Surrogate-model predictions

| formula | method | remark | result |
|---|---|---|---|
| Pm-3m BaNbO3(100) on I-4 ZnIn2Se4(001) | ML-predicted r2SCAN+rVV10 | this method failed a lab check: work of separation | ideal work of separation (W_sep) 1.58 J m⁻² |
| cubic Mo3Ge(110) on a cubic Ca(110) substrate | ML-predicted r2SCAN+rVV10 | - | ideal work of separation (W_sep) 2.45 J m⁻² |
| Ba(110) on TaN-ended Ta2N(−12−11) (ε-Fe2N structure) | ML-predicted r2SCAN+rVV10 | this method has passed no lab check, and failed one on pairs that react | separation work 1.69 J m⁻² |
| Cc Cu2GeSe3(010) on Pm-3m Ca3SnO(110) | ML-predicted r2SCAN+rVV10 | - | ideal work of separation (W_sep) 1.53 J m⁻² |
| hexagonal Hf5Ge3(10-11) on a rhombohedral SrZrN2(10-14) substrate | ML-predicted r2SCAN+rVV10 | this method failed a lab check: work of separation | ideal work of separation (W_sep) 2.01 J m⁻² |
| fcc Ni(100) on a tetragonal BaTiO3(100) substrate | ML-predicted r2SCAN+rVV10 | this method failed a lab check: work of separation | ideal work of separation (W_sep) 2.1 J m⁻² |
| R-3 SbI3(10-11) on P-421m BaSe3(001) | ML-predicted r2SCAN+rVV10 | - | ideal work of separation (W_sep) 0.36 J m⁻² |
| Pm-3m TaIr3(111) on P-3m1 Mg3Sb2(0001) | ML-predicted r2SCAN+rVV10 | this method failed a lab check: work of separation | ideal work of separation (W_sep) 2.09 J m⁻² |
| rock-salt LaBi(100) on a hexagonal Mg(0001) substrate | ML-predicted r2SCAN+rVV10 | - | ideal work of separation (W_sep) 0.94 J m⁻² |
| mullite-type Bi2Al4O9(010) on a cubic MgAl2O4(110) substrate | ML-predicted r2SCAN+rVV10 | - | ideal work of separation (W_sep) 0.77 J m⁻² |
| cubic AlAs(111)A on a zinc-blende BeTe(111)B substrate | ML-predicted r2SCAN+rVV10 | - | ideal work of separation (W_sep) 2.06 J m⁻² |
| cubic Ir3Ge7(110) on a tetragonal CdAs2(110) substrate | ML-predicted r2SCAN+rVV10 | this method failed a lab check: work of separation | ideal work of separation (W_sep) 1.24 J m⁻² |